Machine-learning estimates, not calculations

Formula	Method	Work of separation [J m⁻²]
Ti₆Ge₅(110) (Ibam)/NbAs(001) (I4₁md) interface	estimated r²SCAN+rVV10	3.8